Estimated by a model fitted to DFT

* wurtzite GaN (space group P6$_{3}$mc), Sc$_{Ga}$-Cu$_{i}$: ML-predicted HSE06 (remark: shallow levels aren't counted) transition level below conduction band (+2/+1) 2.58 eV
* zinc blende GaP, Ca$_{Ga}$-Li$_{i}$: estimated HSE06 binding energy (positive if they attract) (Ca_Ga(-1) + Li_i(+1) → Ca_Ga–Li_i(0)) 0.53 eV
* 3C-SiC (space group F$\bar{4}$3m), As$_{i}$ migration, q = +3: ML-estimated r²SCAN migration barrier 3.42 eV
* 2H-AlN, C$_{N}$-In$_{Al}$: ML-estimated HSE06 binding energy (positive if they attract) (Fermi level at the conduction band's bottom) 0.16 eV
* rutile TiO$_{2}$ (space group P4$_{2}$/mnm), oxygen-vacancy-assisted migration of oxygen-site bromine, q = +3: ML-predicted HSE06 migration barrier 1.89 eV
* β-Si$_{3}$N$_{4}$ (space group P6$_{3}$/m), Nb$_{Si}$-Sr$_{Si}$: ML-HSE06 (remark: shallow levels aren't counted) transition level above valence band (+2/+1) 0.03 eV
* diamond-cubic Si (space group Fd$\bar{3}$m), Zr$_{i}$ migration, q = +2: ML-r²SCAN migration barrier 1.83 eV
* monoclinic HfO$_{2}$ (space group P2$_{1}$/c), Al$_{i}$ migration, q = +1: surrogate r²SCAN migration barrier 2.54 eV
* monoclinic ZrO2 (space group P21/c), La on Zr's site next to Lu on Zr's site: estimated HSE06 binding energy (positive if they attract) (Fermi level at the host's own trapped hole's level) 1 eV
* 2H-WS$_{2}$, Mg$_{W}$-N$_{S}$: surrogate HSE06 binding energy (positive if they attract) (Mg_W(-2) + N_S(-1) → Mg_W–N_S(-3)) -0.64 eV
* tetragonal SrTiO$_{3}$, P$_{Ti}$-Ta$_{Ti}$: ML-HSE06 binding energy (positive if they attract) (Fermi level at the conduction band's bottom) -0.02 eV
* cubic Sc$_{2}$O$_{3}$ (space group Ia$\bar{3}$), As$_{O}$-F$_{O}$: ML-HSE06 binding energy (positive if they attract) (Fermi level at mid-gap) 0.61 eV
* 2H-MoS2 (space group P63/mmc), Ga on S's site next to Se on S's site: ML-estimated HSE06 (remark: shallow levels aren't counted) transition level below conduction band (0/-1) 0.65 eV
* α-Al$_{2}$O$_{3}$, Fe$_{Al}$-Li$_{Al}$: ML-estimated HSE06 binding energy (positive if they attract) (Fe_Al(0) + Li_Al(-2) → Fe_Al–Li_Al(-2)) 0.26 eV
* GaSb (space group F-43m), Ta migration by the interstitial mechanism, zinc-blende, charge +2: estimated r²SCAN migration barrier 1.57 eV
* tetragonal HfSiO$_{4}$ (space group I4$_{1}$/amd), Cu$_{Si}$-S$_{O}$: ML-HSE06 binding energy (positive if they attract) (Fermi level at the conduction band's bottom) 0.38 eV